ML-r²SCAN shifted to the HSE06 gap + SOC predicts that Ca₂Ba₃Te₄ in P2₁/c has a real part of the complex refractive index at 589 nm of 2.44.
ML-r²SCAN+rVV10 shifted to the HSE06 gap gives Li₂RbBr₃ in Cmcm a real part of the complex refractive index at 589 nm of 1.72.
ML-r²SCAN shifted to the HSE06 gap gives Ga₂In₄AlBO₁₂ in Pna2₁ a real part of the complex refractive index at 589 nm of 1.94.
ML-r²SCAN+rVV10 shifted to the HSE06 gap gives AmTlNa₂Cl₆ in R3 a real part of the complex refractive index at 589 nm of 1.75.
ML-r²SCAN+U+rVV10 shifted to the HSE06 gap gives NiLi₆Br₈ in Fm3̄m a real part of the complex refractive index at 589 nm of 1.88.
ML-r²SCAN shifted to the HSE06 gap gives Nb₇BiO₁₉ in P6̄c2 a real part of the complex refractive index at 589 nm of 2.45.
ML-r²SCAN shifted to the HSE06 gap gives AsSc₂VO₈ in Cmmm a real part of the complex refractive index at 589 nm of 2.34.
ML-r²SCAN shifted to the HSE06 gap predicts that BeSi₄C₄ in R3m has a real part of the complex refractive index at 589 nm of 2.65.
ML-r²SCAN+rVV10 shifted to the HSE06 gap predicts that Rh₃Se₂S₂Cl in C2/m has a real part of the complex refractive index at 589 nm of 4.59.
ML-r²SCAN+rVV10 shifted to the HSE06 gap gives N₁₆H₈S₃ in Pmn2₁ a real part of the complex refractive index at 589 nm of 1.83.
ML-r²SCAN+rVV10 shifted to the HSE06 gap gives PtRb₂Br₄ in I4/mmm a real part of the complex refractive index at 589 nm of 1.81.
ML-r²SCAN shifted to the HSE06 gap predicts that AlCuNa₂F₇ in C2/c has a real part of the complex refractive index at 589 nm of 1.39.